{"compound": "Zr3Sn2S8", "space_group": "C2/m, monoclinic", "method": "ML-r2SCAN meta-GGA", "αh": 1.34}
{"compound": "Cr2Fe2O5(SeO3)2", "space_group": "P21/m, monoclinic", "system": "(001) surface plane, from the bulk band edges", "method": "ML-HSE06 hybrid DFT", "CBM depth below vacuum [eV]": 4.25}
{"compound": "TiWIrO6", "space_group": "P42nm", "method": "ML-r2SCAN+U", "vibrational free energy at 1000 K [meV atom⁻¹]": -192}
{"compound": "Na2BaMnCl8", "space_group": "C2/m, monoclinic", "method": "ML-r2SCAN+U shifted to the HSE06 gap", "direct optical absorption coefficient α at λ = 589 nm [per μm]": 3.9}
{"compound": "NiCoP2O7", "space_group": "C2, monoclinic", "method": "ML-r2SCAN+U and HSE06", "ε0 − ε∞": 6.5}
{"compound": "Pd3InAs", "space_group": "Pbcm, orthorhombic", "method": "ML-r2SCAN meta-GGA", "volume-normalised absorption cross-section of a small spherical particle in water over 700–1350 nm [μm²/μm³]": 4.97}
{"compound": "NiRhAl", "space_group": "P2/m, monoclinic", "method": "ML-r2SCAN meta-GGA", "ωp,min [eV]": 3.83}
{"compound": "La0.6Si0.23B0.17O0.79N0.55 glass", "method": "ML-r2SCAN+rVV10", "remark": "a learned potential made the glass", "average nearest-neighbor bond length [angstrom]": 2.293}
{"compound": "TlGdSiSe4", "space_group": "P21", "method": "ML-r2SCAN+rVV10 shifted to the HSE06 gap", "predicted absorption edge offset above Eg [eV]": 0.196}
{"compound": "RbGaCl4", "space_group": "C2/c, monoclinic", "method": "ML-r2SCAN+rVV10", "splitting of the top two valence bands [eV]": 0.001}
{"compound": "Li6Hf4S25", "space_group": "C2/c, monoclinic", "method": "ML-r2SCAN+rVV10 shifted to the HSE06 gap", "direct optical absorption coefficient α at λ = 589 nm [per μm]": 0.0}
{"compound": "AgCu(BF4)2", "space_group": "P-3m1, trigonal", "method": "ML-r2SCAN meta-GGA", "spacing of the two lowest conduction bands in the spin channel of the CBM [eV]": 1.86}
{"compound": "Hf3Zr3CuPt24Au", "space_group": "P4/mmm, tetragonal", "method": "ML-r2SCAN meta-GGA", "unscreened plasma energy of the conduction electrons [eV]": 3.57}
{"compound": "CrPt5Bi", "space_group": "P4/mmm", "method": "ML-r2SCAN meta-GGA", "N(EF) including spin-orbit coupling [per eV per atom]": 0.83}
{"compound": "Ca4PdGa3", "space_group": "Pmm2, orthorhombic", "method": "ML-r2SCAN meta-GGA", "Fermi-level density of states [per eV per atom]": 0.556}
{"compound": "LiSr2In(CN2)4", "space_group": "C2/c, monoclinic", "method": "ML-HSE06 hybrid DFT", "αel [Å³ per formula unit]": 23.2}
{"compound": "AsRh2Se4", "space_group": "Fd-3m, cubic", "method": "ML-r2SCAN meta-GGA", "ρλ [×10⁻¹⁶ Ω m²]": 31.6}
{"compound": "Ti3Nb2V6Zn4FeC5", "space_group": "P3m1, trigonal", "method": "ML-r2SCAN meta-GGA", "intensity reflection coefficient at 633 nm [%]": 53.4}
{"compound": "ordered In0.125Al0.875P", "space_group": "Cm, monoclinic", "system": "temp. 300 K", "method": "ML-r2SCAN meta-GGA", "median phonon scattering time for heat-carrying modes [ps]": 90}
{"compound": "UB2O6", "space_group": "C2/c, monoclinic", "method": "ML-r2SCAN and r2SCAN+rVV10", "maximum polar LO phonon wavenumber [cm⁻¹]": 1556}
{"compound": "CaZn3Si", "space_group": "Imma, orthorhombic", "method": "ML-r2SCAN meta-GGA", "elastic constant C12 [GPa]": 32}
{"compound": "Ra4SeS3", "space_group": "Cmmm", "method": "ML-r2SCAN+rVV10", "dE_g/dP [meV/GPa]": -40}
{"compound": "Zr2Cu3Hg", "space_group": "Fd-3m, cubic", "method": "ML-r2SCAN meta-GGA", "interband imaginary permittivity ε″ at 1.25 eV": 33.8}
{"compound": "BiC3Mg2O6", "space_group": "C2/m, monoclinic", "method": "ML-HSE06 hybrid DFT", "total magnetic moment per atom [μB per atom]": 0.000}